ML estimates for possibly hypothetical materials (not first-principles results):

When the (021) surface of Bi2(SO4)(SO3)2 [C2/c] is calculated with ML-r²SCAN, the ionization potential is 7.23 eV.
We ran ML-r2SCAN+rVV10 with HSE06 band edges on a film of Ge2Sb2Te5(0001) on Li2O(111) and found that its valence offset (film less substrate) is 0.90 eV.
We ran ML-HSE06+SOC on In0.8125Al0.1875P/In0.625Al0.375As0.75P0.25 on InP(110) (remark: this method failed a lab check) and found that its electron barrier from the first layer into the second is -0.01 eV.
When amorphous Al39Hf34Ta14Ti13 oxide is calculated with ML-r2SCAN+rVV10 (remark: a learned potential made the glass), the Young's modulus is 139 GPa.
We ran ML-r²SCAN on Ge and Pd on each other's sites in TiInGe2Pd [Pnma] (charge: 0) and found that its energy to exchange two nearby atoms is 0.98 eV.
When I4/mmm In(110) on P63/mmc BN(0001) is calculated with ML-r2SCAN+rVV10 (remark: this method failed a lab check), the work of separation is 0.32 J/m².
We ran ML-r2SCAN with HSE06 band edges on a Cd-site vacancy in orthorhombic CdGeO3 (cadmium metagermanate) [Pnma, orthorhombic] (at the chemical potential limit most favorable to the defect) (remark: further charges may be stable) and found that its formation energy with Fermi level in mid gap is 2.84 eV.
When rhombohedral Ca2GaO6Sb [R-3, rhombohedral] is calculated with ML-r2SCAN+rVV10, the shear modulus is 85 GPa.
We ran ML-r2SCAN+rVV10 on monoclinic CrCuSe4 [P2_1/c, monoclinic] and found that its bulk modulus is 76 GPa.
We ran ML-r2SCAN+rVV10 on tetragonal AlSe2Tl [I4/mcm, tetragonal] and found that its mean electron mass is 0.31 electron masses.
When the interchange of one Ge atom and one S atom in monoclinic Ge3S3SeTh [P2_1, monoclinic] (charge: 0) is calculated with ML-r²SCAN, the energy to exchange two nearby atoms is 2.08 eV.
We ran ML-r²SCAN on a Pt3Tl gate electrode on ZrO2 (remark: a learned potential made the glass) and found that its unrelaxed work of separation is 0.80 J/m².
When a-YHfSiON (25.6 at.% Y, 9.3 at.% Hf, 3.9 at.% Si, 53.8 at.% O and 7.3 at.% N) is calculated with ML-r2SCAN with HSE06's shift (remark: a learned potential made the glass; this method failed a lab check), the estimated Tauc gap is 4.27 eV.
When rhombohedral Bi2PbS4 [R-3m, rhombohedral] is calculated with ML-r²SCAN, the electronic permittivity by r2SCAN is 12.4.
When C2/c MgGeO3(11-1) on P63/mmc BN(0001) is calculated with ML-r2SCAN+rVV10 with HSE06 band edges, the valence offset (film less substrate) is -1.46 eV.
When amorphous As27Ge8Se65 is calculated with an ML model of a learned potential, the density is 4.13 g/cm³.
When triclinic C10H9N3O2S [P-1, triclinic] is calculated with ML-HSE06, the electronic permittivity is 3.11.
When orthorhombic InO4TlZn [Pmmm, orthorhombic] is calculated with ML-HSE06, the estimated band gap is 1.38 eV.
We ran ML-r²SCAN on the (1 1 4) surface plane of tetragonal MnPd7 [I4/mmm, tetragonal] and found that its adsorption energy of O by r2SCAN is 0.74 eV.
We ran ML-r2SCAN, quasi-harmonic to first order on cubic NiSe (nickel selenide) [Fm-3m, cubic] and found that its mean linear thermal expansion at 300 K by r2SCAN is 12.7 10⁻⁶/K.
When C12H10O16Ta2 [P-1] is calculated with ML-r2SCAN+rVV10, the estimated band gap is 3.07 eV.
When monoclinic F8Ge2Ti [C2/m, monoclinic] (absolute temperature 300 K) is calculated with ML-r2SCAN+U, the isotopically pure lattice thermal conductivity is 1.23 W/(m K).
We ran ML-r2SCAN+U on BaLaMnO4 [Pnma] and found that its hole mass is 3.9 m_e.
We ran ML-r2SCAN+rVV10 with HSE06 band edges on P6/mmm VB2(10-11) on Fm-3m PbS(100) (remark: this method failed a lab check) and found that its electron barrier is -0.28 eV.